Estimates, from a fitted model

Columns: ML-estimated band gap [eV]; ML-estimated thermal conductivity [W/(m K)]; ML-estimated volume per atom [Å³]
CuBi₀.₉₅As₀.₀₅S₂ = 1.06, 0.53, 21.6
Cu₂CdSeO₆ = 2.68, 2.5, 13.06
Tb₀.₂La₀.₈CrO₃ = 2.94, 3.5, 11.74
PIn(CuTe₂)₂ = 0.86, 2.1, 27.9
AgAl₃P₂Se₂ = 2.20, 2.4, 22.0
Si₀.₈Ga₀.₂B₃ (#74) = 1.90, 22, 10.19
Ca₂.₂₅Sr₀.₇₅Sc₂Si₃O₁₂ = 6.19, 4.2, 11.95
Cs₂Sn(AsSe₃)₂ = 1.48, 0.55, 32.1
K₂Gd₂Sb₂S₉ = 1.97, 1.0, 25.7
Cd0.64Hg0.36Se = 0.83, 1.3, 28.3
Na2In1.3GeBi0.7Se6 = 1.92, 0.58, 27.9
CsP2BiSe6 (P21) = 1.66, 0.53, 29.1
NdNiTeO (#129) = 1.07, 3.5, 18.80
Na₂Ga₂SiS₆ = 3.64, 1.4, 22.7
H₀.₈F₁.₂ = 9.28, 2.8, 10.38
GaAs₀.₉Sb₀.₁ = 1.13, 14, 23.2